Estimated by a model fitted to DFT

We ran ML-HSE06 on Au interstitial with charge -1 in Si (Fd-3m) (diamond-cubic) and found that its migration barrier is 0.59 eV.